Machine-learning estimates, not calculations

Fm-3m Rh (110)/Fm-3m LuS (100)
functional: ML-estimated r2SCAN+rVV10
work of separation: 3.6 J/m²

Pm-3m ScRh3(110) on R-3m Bi(01-12)
functional: ML-estimated r2SCAN+rVV10
work of separation: 2.8 J/m²

Pa-3 RuS2 (100)/Fm-3m MgSe (100)
functional: ML-estimated r2SCAN+rVV10
work of separation: 1.2 J/m²

I4/mmm Ba2ZnN2 (001)/Fm-3m AgBr (110)
functional: ML-estimated r2SCAN+rVV10
work of separation: 0.8 J/m²

R-3m Sb(01-15) on P63/mmc BN(0001)
functional: ML-estimated r2SCAN+rVV10
remark: this method failed a lab check: work of separation
work of separation: 0.2 J/m²

I4/mcm CoSn2 (101)/P6/mmm NdGa2 (10-12)
functional: ML-estimated r2SCAN+rVV10
work of separation: 2 J/m²

P63mc CdS (0001)A/P-3m1 La2O2Se (0001)
functional: ML-estimated r2SCAN+rVV10
work of separation: 0.9 J/m²

I4/m Ta4N5 (100)/P-3m1 SrMg2As2 (10-11)
functional: ML-estimated r2SCAN+rVV10
remark: this method failed a lab check: work of separation
work of separation: 1.3 J/m²

Pm-3m Ni3Ge (111)/Fm-3m Ag (111)
functional: ML-estimated r2SCAN+rVV10
work of separation: 2.6 J/m²

Cmc21 Si2N2O (110)/Pbcn CaNb2O6 (010)
functional: ML-estimated r2SCAN+rVV10
work of separation: 2.2 J/m²

P21/c Pd7Se2(001) on P-3m1 MgBr2(0001)
functional: ML-estimated r2SCAN+rVV10
remark: this method failed a lab check: work of separation
work of separation: 0.3 J/m²

Pm-3m TmIn3 (100)/Pnma BaI2 (001)
functional: ML-estimated r2SCAN+rVV10
remark: this method failed a lab check: work of separation
work of separation: 0.6 J/m²

R-3m Pt3Te4(0001) on P4/mmm MnAl(001)
functional: ML-estimated r2SCAN+rVV10
work of separation: 1.8 J/m²

Fd-3m HfW2 (111)/P63/mmc Ti2InN (0001)
functional: ML-estimated r2SCAN+rVV10
work of separation: 6 J/m²

C2/m TaSb2 (10-1)/R-3m LaCuO2 (01-12)
functional: ML-estimated r2SCAN+rVV10
remark: this method failed a lab check: work of separation
work of separation: 0.6 J/m²

Pm-3m PbTiO3 (100)/P-3m1 SnSe2 (0001)
functional: ML-estimated r2SCAN+rVV10
work of separation: 0.5 J/m²

CoAl (110) in contact with ZrO2-ended cubic perovskite-type BaZrO3 (001)
functional: ML-estimated r2SCAN+rVV10
remark: this method failed a lab check: a work of adhesion's change between two substrates
work of separation: 1.3 J/m²

Ga (010) in contact with Al-ended 211 MAX-type Nb2AlC (0001)
functional: ML-estimated r2SCAN+rVV10
remark: this method has passed no lab check, and failed one on pairs that react
work of separation: 2.4 J/m²

I4/mmm BaO2 (001)/P-4m2 Si3Ge (110) [diamond structure (100)]
functional: ML-estimated r2SCAN+rVV10
work of separation: 2.3 J/m²

Fd-3m YNi2(110) on Im-3m Mo(110)
functional: ML-estimated r2SCAN+rVV10
work of separation: 4.3 J/m²

P63/mmc Os (10-11)/P6422 TaSi2 (0001)
functional: ML-estimated r2SCAN+rVV10
work of separation: 5.8 J/m²

Fm-3m La(100) on P63/mmc V2GaC(0001)
functional: ML-estimated r2SCAN+rVV10
work of separation: 3 J/m²

Pm-3m VRh3(111) on P-3m1 MgI2(0001)
functional: ML-estimated r2SCAN+rVV10
remark: this method failed a lab check: work of separation
work of separation: 0.6 J/m²

Pnma CaTiO3 (100)/P2/c GdTaO4 (001)
functional: ML-estimated r2SCAN+rVV10
work of separation: 1.6 J/m²

P-31m Ta2N (0001)/R-3m Ge4As2Te7 (0001)
functional: ML-estimated r2SCAN+rVV10
remark: this method failed a lab check: work of separation
work of separation: 2.4 J/m²

Cmce Ga (001)/P63mc PbI2 (0001) [4H polytype]
functional: ML-estimated r2SCAN+rVV10
remark: this method failed a lab check: work of separation
work of separation: 0.3 J/m²

I4/mcm Hf2Si (101)/Im-3m Cs (110)
functional: ML-estimated r2SCAN+rVV10
work of separation: 0.7 J/m²

P6422 TaSi2 (0001)/C2/m CuAl (10-1)
functional: ML-estimated r2SCAN+rVV10
work of separation: 3.2 J/m²

I4/mmm VNi3(001) on R-3m KLaTe2(10-14)
functional: ML-estimated r2SCAN+rVV10
remark: this method failed a lab check: work of separation
work of separation: 1.6 J/m²

C2/m NbAs2 (001)/Pm-3m ZrIr3 (110)
functional: ML-estimated r2SCAN+rVV10
work of separation: 4.4 J/m²

Pmmn Cu3Al(001) on Fm-3m NaBr(100)
functional: ML-estimated r2SCAN+rVV10
remark: this method failed a lab check: work of separation
work of separation: 0.5 J/m²

Pnma SrY2O4(001) on Fd-3m Ge(111)
functional: ML-estimated r2SCAN+rVV10
work of separation: 1.4 J/m²